Learned estimates of DFT results for materials that may not exist (not simulated directly).

Calculations on a neutral Ho vacancy in Ho3Ir2Ge9 [Immm] (Ho-rich) with ML-r2SCAN meta-GGA yield a defect formation energy (no ionic relaxation) of 3.73 eV.
With ML-r2SCAN + SOC, we obtain for CdInV2O8 [C2/c] a r2SCAN-calculated gap including spin-orbit effects of 0.50 eV.